Machine-learning estimates, not calculations

With surrogate r²SCAN+rVV10, we obtain for Pnma Sn2S3(101) on Fm-3m CeO2(110) an interfacial work of separation of 0.66 J/m2.